Machine-learning estimates, not calculations

hexagonal lanthanum sesquioxide (space group P-3m1, trigonal), barium atom occupying a lanthanum lattice site paired with a sulfur atom occupying an oxygen lattice site (Ba_La–S_O) by ML-estimated DFT-HSE06 (remark: shallow levels aren't counted) -> E_c − ε(+5/+3) 3.99 eV
beta-gallium sesquioxide (space group C2/m, monoclinic), beryllium atom occupying a gallium lattice site paired with a manganese atom occupying a gallium lattice site (Be_Ga–Mn_Ga) by surrogate DFT-HSE06 (remark: shallow levels aren't counted) -> E_c − ε(0/-1) 2.04 eV
monoclinic zirconium(IV) oxide, indium atom occupying a zirconium lattice site paired with a tantalum atom occupying a zirconium lattice site (In_Zr–Ta_Zr) by surrogate DFT-HSE06 (remark: shallow levels aren't counted) -> E_c − ε(0/-1) 0.42 eV
wurtzite gallium mononitride, manganese atom occupying a gallium lattice site paired with a phosphorus atom occupying a gallium lattice site (Mn_Ga–P_Ga) by ML-estimated DFT-HSE06 (remark: shallow levels aren't counted) -> E_c − ε(+2/+1) 2.46 eV